Properties predicted by machine learning for possibly hypothetical materials (not calculations).

Li2MgZrO4 in I-4m2, V_Zr, growth conditions giving the lowest defect formation energy / ML-r2SCAN with HSE06 band edges (remark: further charges may be stable) / formation energy with the Fermi level at midgap: 2.29 eV
RbAuSe in Cmcm, I_Se, growth conditions giving the lowest defect formation energy / ML-r2SCAN+rVV10 with HSE06 band edges (remark: further charges may be stable) / formation energy with the Fermi level at midgap: 2.13 eV
Y3GaSe6 in Cmc21, Se on Ga's site, in the growth that favours it most / ML-r2SCAN with HSE06 band edges (remark: further charges may be stable) / formation energy with the Fermi level at midgap: 1.18 eV
BaZn2N2 in I4/mcm, V_N, growth conditions giving the lowest defect formation energy / ML-r2SCAN with HSE06 band edges (remark: further charges may be stable) / formation energy with the Fermi level at midgap: 0.46 eV
SrMgSi2P4 in I-4, Al on Si's site, in the growth that favours it most / ML-r2SCAN with HSE06 band edges (remark: further charges may be stable) / formation energy with the Fermi level at midgap: 0.67 eV
Sr2Al6O11 in Pnnm, interstitial B / an ML model of the study of a defect (r2SCAN, against HSE06's band edges) (remark: further charges may be stable) / mid-gap defect formation energy in the most favourable chemical-potential limit: 2.26 eV
BaCuScTe2Se in Cmcm, Nb_i, growth conditions giving the lowest defect formation energy / ML-r2SCAN+rVV10 with HSE06 band edges (remark: further charges may be stable) / formation energy with the Fermi level at midgap: 2.56 eV
MoFe2P12 in Pbcn, S_P, growth conditions giving the lowest defect formation energy / ML-r2SCAN with HSE06 band edges (remark: further charges may be stable) / formation energy with the Fermi level at midgap: 0.56 eV
germanium(IV) selenide in Fdd2, Sb_Se, growth conditions giving the lowest defect formation energy / ML-r2SCAN+rVV10 with HSE06 band edges (remark: further charges may be stable) / formation energy with the Fermi level at midgap: 1.27 eV
aluminium thiophosphate in P-42c, N_S, growth conditions giving the lowest defect formation energy / ML-r2SCAN+rVV10 with HSE06 band edges (remark: further charges may be stable) / formation energy with the Fermi level at midgap: 2.02 eV
Cu2HgIn2S5 in Cm, Li_Hg, growth conditions giving the lowest defect formation energy / ML-r2SCAN with HSE06 band edges (remark: further charges may be stable) / formation energy with the Fermi level at midgap: 0.10 eV
Cu2CdGeTe4 in I-42m, Ni on Cu's site, in the growth that favours it most / ML-r2SCAN+rVV10 with HSE06 band edges (remark: further charges may be stable) / formation energy with the Fermi level at midgap: 0.84 eV
InSiP3 in Pnma, Ge_P, growth conditions giving the lowest defect formation energy / ML-r2SCAN with HSE06 band edges (remark: further charges may be stable) / formation energy with the Fermi level at midgap: 0.62 eV
low-pressure magnesium boronitride, Ni_Mg, growth conditions giving the lowest defect formation energy / ML-r2SCAN with HSE06 band edges (remark: further charges may be stable) / formation energy with the Fermi level at midgap: 1.97 eV
zinc difluoride in P42/mnm, vanadium at the zinc position, growth conditions giving the lowest defect formation energy / ML-r2SCAN with HSE06 band edges (remark: further charges may be stable) / formation energy with the Fermi level at midgap: -0.67 eV
MnSc2Se4 in C2/m, Sc_i, growth conditions giving the lowest defect formation energy / ML-r2SCAN with HSE06 band edges (remark: further charges may be stable) / formation energy with the Fermi level at midgap: 0.55 eV
Al2SiTe in I-42d, B_Si, growth conditions giving the lowest defect formation energy / ML-r2SCAN+rVV10 with HSE06 band edges (remark: further charges may be stable) / formation energy with the Fermi level at midgap: 0.82 eV
silver tetrathiophosphate in Pmn21, H_i / an ML model of the study of a defect (r2SCAN, against HSE06's band edges) (remark: further charges may be stable) / mid-gap defect formation energy in the most favourable chemical-potential limit: 1.55 eV
CuBSeS in Cc, Be_B, growth conditions giving the lowest defect formation energy / ML-r2SCAN with HSE06 band edges (remark: further charges may be stable) / formation energy with the Fermi level at midgap: -0.47 eV
In28Sn5Se8S39 in Pna21, interstitial H / an ML model of the study of a defect (r2SCAN+rVV10, against HSE06's band edges) (remark: further charges may be stable) / mid-gap defect formation energy in the most favourable chemical-potential limit: 0.83 eV
Tb2TeO6 in P212121, Tb vacancy, in the growth that favours it most / ML-r2SCAN with HSE06 band edges (remark: further charges may be stable) / formation energy with the Fermi level at midgap: 3.75 eV
Te2MoO7 in C2/m, Fe_Te, growth conditions giving the lowest defect formation energy / ML-r2SCAN+rVV10 with HSE06 band edges (remark: further charges may be stable) / formation energy with the Fermi level at midgap: 2.06 eV
ordered Cd0.875Zn0.125Te in F-43m, Ta_i / an ML model of the study of a defect (r2SCAN+rVV10, against HSE06's band edges) (remark: further charges may be stable) / mid-gap defect formation energy in the most favourable chemical-potential limit: 3.19 eV
ordered Hf0.875Zr0.125O2 in P1, Sn_Zr, growth conditions giving the lowest defect formation energy / ML-r2SCAN with HSE06 band edges (remark: further charges may be stable) / formation energy with the Fermi level at midgap: 0.40 eV
ordered Cd0.25Zn0.75Te in P-43m, Al_Zn, growth conditions giving the lowest defect formation energy / ML-r2SCAN+rVV10 with HSE06 band edges (remark: further charges may be stable) / formation energy with the Fermi level at midgap: 0.17 eV
trisilicon tetranitride in P31c, Al_Si, growth conditions giving the lowest defect formation energy / ML-r2SCAN with HSE06 band edges (remark: further charges may be stable) / formation energy with the Fermi level at midgap: -0.07 eV
TbSF in P4/nmm, Co_i, growth conditions giving the lowest defect formation energy / ML-r2SCAN with HSE06 band edges (remark: further charges may be stable) / formation energy with the Fermi level at midgap: 2.06 eV
SrMnAsF in P4/nmm, H_i / an ML model of the study of a defect (r2SCAN, against HSE06's band edges) (remark: further charges may be stable) / mid-gap defect formation energy in the most favourable chemical-potential limit: 1.78 eV
HgAl2S4 in Fd-3m, Hg_i, growth conditions giving the lowest defect formation energy / ML-r2SCAN with HSE06 band edges (remark: further charges may be stable) / formation energy with the Fermi level at midgap: 2.30 eV
Cs5CuGaSb3 in R3m, Sb vacancy, in the growth that favours it most / ML-r2SCAN with HSE06 band edges (remark: further charges may be stable) / formation energy with the Fermi level at midgap: 1.38 eV
ordered AgGaTe1.5S0.5 in C2, Mg_Ga / an ML model of the study of a defect (r2SCAN, against HSE06's band edges) (remark: further charges may be stable) / mid-gap defect formation energy in the most favourable chemical-potential limit: 0.66 eV
RhSbSe in P213, As_Se, growth conditions giving the lowest defect formation energy / ML-r2SCAN with HSE06 band edges (remark: further charges may be stable) / formation energy with the Fermi level at midgap: 0.46 eV